Compound & Symmetry & Case & Functional & Energy to exchange two nearby atoms [eV] \\
\hline
Cs$_3$SbO & P$\bar{4}$m2 & pair of Sb_Cs and Cs_Sb antisite defects, charge: 0 & ML-r2SCAN meta-GGA & 2.44 \\
HfNb$_3$Mo$_2$ & P4/mmm & pair of Hf_Nb and Nb_Hf antisite defects, charge: 0 & ML-r2SCAN meta-GGA & -0.13 \\
Hf$_5$Fe$_2$Ge$_8$ & Fddd & pair of Ge_Hf and Hf_Ge antisite defects, charge: 0 & ML-r2SCAN meta-GGA & 2.44 \\
Fe$_2$MnGa & Fm$\bar{3}$m & pair of Fe_Mn and Mn_Fe antisite defects, charge: 0 & ML-r2SCAN meta-GGA & -0.05 \\
TlCu$_3$O$_2$ & F$\bar{4}$3m & pair of Cu_Tl and Tl_Cu antisite defects, charge: 0 & ML-r2SCAN+U & 1.26 \\
Mg$_3$SrSe$_4$ & P$\bar{4}$3m & pair of Sr_Mg and Mg_Sr antisite defects, charge: 0 & ML-r2SCAN+rVV10 & 1.07 \\
Ho$_5$Ir$_4$ & C2/m & pair of Ho_Ir and Ir_Ho antisite defects, charge: 0 & ML-r2SCAN meta-GGA & 3.40 \\
HfCo$_{12}$B$_6$ & R$\bar{3}$m & pair of B_Co and Co_B antisite defects, charge: 0 & ML-r2SCAN meta-GGA & 2.41 \\
FeSb (iron monoantimonide) & P6$_3$/mmc & pair of Fe_Sb and Sb_Fe antisite defects, charge: 0 & ML-r2SCAN meta-GGA & 3.78 \\
SbPNCl7 & P21/c & Cl and N on each other's sites, charge: 0 & ML-r2SCAN+rVV10 & 2.89 \\
Ru$_9$Zn$_7$Sn$_8$ & Fm$\bar{3}$m & pair of Ru_Zn and Zn_Ru antisite defects, charge: 0 & ML-r2SCAN meta-GGA & 0.70 \\
Mo$_3$O$_2$ & P4/mbm & pair of O_Mo and Mo_O antisite defects, charge: 0 & ML-r2SCAN meta-GGA & 5.76 \\